# Estimates from a network trained on simulations for known or invented materials (not first-principles results)

When Sr10Mn2Co3Sb5O30 (Ima2) is calculated with ML-HSE06, the electronic dielectric constant is 4.2.